{"formula": "T2-phase Ta5GeB2", "case": "neutral Ta vacancy, Ta-rich", "xc": "ML-r2SCAN", "E_f [eV]": 3.5}
{"formula": "KGaH3BP2O10", "sg": "C2/c", "case": "neutral Ga vacancy, Ga-rich", "xc": "ML-r2SCAN", "E_f [eV]": 10.2}
{"formula": "Ag2VO2(AsO4)", "sg": "P-1", "case": "neutral Ag vacancy, Ag-rich", "xc": "ML-r2SCAN", "E_f [eV]": 1.1}
{"formula": "Ca3Gd3TaSi2O14", "sg": "P321", "case": "neutral O vacancy, O-rich", "xc": "ML-r2SCAN", "E_f [eV]": 6.2}
{"formula": "Lu2Au2Se3O3", "sg": "P-1", "case": "neutral O vacancy, O-rich", "xc": "ML-r2SCAN", "E_f [eV]": 4.3}
{"formula": "BiMgZnAlTe2", "sg": "P3m1", "case": "neutral Mg vacancy, Mg-rich", "xc": "ML-r2SCAN+rVV10", "E_f [eV]": 2.2}
{"formula": "ZrNb2Si", "sg": "Cmcm", "case": "neutral Zr vacancy, Zr-rich", "xc": "ML-r2SCAN", "E_f [eV]": 4.2}
{"formula": "Y6Ni7Sb4IrPd22", "sg": "Cm", "case": "neutral Sb vacancy, Sb-rich", "xc": "ML-r2SCAN", "E_f [eV]": 2.7}
{"formula": "LiPtSb", "sg": "P4_2/mmc", "case": "neutral Pt vacancy, Pt-rich", "xc": "ML-r2SCAN", "E_f [eV]": 1.3}
{"formula": "Ba2As3O9", "sg": "P4/ncc", "case": "neutral Ba vacancy, Ba-rich", "xc": "ML-r2SCAN", "E_f [eV]": 10.1}
{"formula": "BiInO3", "sg": "P-42m", "case": "neutral O vacancy, O-rich", "xc": "ML-r2SCAN", "E_f [eV]": 3.8}
{"formula": "Sr3Tl2Sn5S8", "sg": "Cmcm", "case": "neutral Tl vacancy, Tl-rich", "xc": "ML-r2SCAN", "E_f [eV]": 1.1}
{"formula": "Zr3TiO8", "sg": "P-1", "case": "neutral O vacancy, O-rich", "xc": "ML-r2SCAN", "E_f [eV]": 5.8}
{"formula": "ScWMo4", "sg": "C2/m", "case": "neutral W vacancy, W-rich", "xc": "ML-r2SCAN", "E_f [eV]": 3.3}
{"formula": "Cs2Cd3Te4", "sg": "Pnma", "case": "neutral Cs vacancy, Cs-rich", "xc": "ML-r2SCAN+rVV10", "E_f [eV]": 3.4}
{"formula": "Ga3Sn", "sg": "Cmcm", "case": "neutral Sn vacancy, Sn-rich", "xc": "ML-r2SCAN", "E_f [eV]": 0.4}